Learned estimates of DFT results for materials that may not exist (not simulated directly)

ML-DFT-r2SCAN run on amorphous Al2O3 covered by crystalline Zr3Sn (remark: a learned potential made the glass) finished: unrelaxed work of adhesion = 2.91 J m⁻²
ML-DFT-r2SCAN run on amorphous ZrO2 covered by ZrNb (remark: a learned potential made the glass) finished: unrelaxed work of adhesion = 3.93 J m⁻²
ML-DFT-r2SCAN run on amorphous HfSiO4 covered by Ir3Cd (remark: a learned potential made the glass) finished: unrelaxed work of adhesion = 0.72 J m⁻²
ML-DFT-r2SCAN run on amorphous ZrO2 covered by largely disordered MoTl (remark: a learned potential made the glass) finished: unrelaxed work of adhesion = 0.95 J m⁻²